README: all listed values are machine-learned estimates of what the stated method would give and should not be cited as calculations or measurements. Some random noise has been added.

The surrogate r2SCAN result for the minimum segregation energy (interface minus semiconductor interior, at the most favourable site) of interstitial Zn at an interface site in the ScCu2Ga/Ge(001) stack (remark: an idealized interface) is -2.7 eV.
Next is a pair of adjacent defects in zinc-blende BAs comprising substitutional Fe on the B site and Ge on the B sublattice, where surrogate HSE06 puts the pairing energy (isolated neutral defects minus neutral pair, positive if bound) at 0.6 eV.
The dopant segregation energy obtained with surrogate r2SCAN for a single Ga atom replacing Ge at the plane of contact between Y (hcp) and Ge(111) (remark: an idealized interface) is -0.7 eV.
For the W(110)/V-ended A15-type V3Si(001) interface after the addition of H at a dose of 1.0e15 cm^-2 (remark: not checked against measurements), we find the surrogate r2SCAN relaxed separation energy per unit area to be about 3.1 J/m2.
Evaluating the relaxed adhesion energy (work per area to split the interface, minimized over which surface keeps the impurity) for CrB-type VB(111) coated with Re(0001), with 4.8 atoms of S per square nanometre at the boundary (remark: this method has passed no lab check, and failed one on pairs that react) with surrogate r2SCAN+rVV10 gives 2.42 J/m².
As for interstitial Cl with the Cr_Zr substitutional defect as its nearest neighbour in zircon, ZrSiO4, the binding energy (energy released when two neutral defects form a neutral pair) with surrogate HSE06 comes out at 2.66 eV.
For an interface between HfGe2 and Si(001) containing a substitutional Zn atom (remark: an idealized interface), surrogate r2SCAN gives the interfacial segregation energy (energy at the preferred interface site, taking the semiconductor interior as zero) as about -1.60 eV.
The surrogate HSE06 functional places the defect-pair binding energy (all species neutral, positive for attraction) for N substituting for Si and an interstitial Pt atom on neighbouring sites in SiGe, ordered as zinc blende (the real alloy is random) at about 1.21 eV.
System: the Sb-on-Ge substitution paired with an interstitial Pd atom at nearest-neighbour distance in SiGe, ordered as zinc blende (the real alloy is random); functional: surrogate HSE06; binding energy (drop in energy from two distant neutral defects to one neutral pair): 0.57 eV.
The surrogate HSE06 functional places the neutral binding energy (referenced to the two isolated neutral defects, positive if pairing is favoured) for substitutional Se on the O site and one Se atom in place of a host O atom on neighbouring sites in ZrSiO4 (I41/amd) at about -0.3 eV.
Based on surrogate HSE06, the neutral binding energy (referenced to the two isolated neutral defects, positive if pairing is favoured) for one Fe atom in an interstitial position immediately neighbouring a single vanadium interstitial in ZnTe is estimated at about 2.6 eV.
What does surrogate HSE06 give for the pair binding energy of a defect pair in SiGe with one Ta atom in place of a host Si atom next to substitutional Pd on the Si site (remark: all defects neutral)? 2.29 eV.
We report the surrogate HSE06 association energy (energy released on pairing, with all species neutral) for bulk 2H-WSe2 containing the Ru interstitial and an extra Cr atom between lattice sites as nearest neighbours as 0.9 eV.
[surrogate r2SCAN] The interfacial segregation energy (energy at the preferred interface site, taking the semiconductor interior as zero) for the alpha-FeSi2 (tetragonal)/SiGe(001) interface with one Na atom in an interstitial position (remark: an idealized interface) is about -1.6 eV.
Surrogate HSE06 predicts the complex binding energy (sum of the two neutral formation energies minus that of the neutral pair) for an extra Ta atom between lattice sites adjacent to one Pt atom in place of a host Ga atom in In0.5Ga0.5As, with In and Ga in alternate (001) planes (the real alloy is mostly random) to be 1.7 eV.
The surrogate HSE06 trap binding energy (last interstitial only, all species neutral, positive if trapped) for the H interstitial bound to the vacancy-centred Al2V cluster in Si (Fd-3m) is 2.3 eV.
The table lists the surrogate r2SCAN+rVV10 relaxed film-substrate work of separation for calcium hexaboride-type YB6(111) covered first with Al at a dose of 2.3e14 cm^-2 and then with Cu(111) (remark: this method has passed no lab check, and failed one on pairs that react) as 1.7 J/m2.
Based on surrogate HSE06, the trapping energy (energy released when the neutral cluster binds one more neutral interstitial) for an extra vanadium atom between lattice sites attached to a cluster of four Be substituted next to a vacancy in germanium is estimated at 1.97 eV.
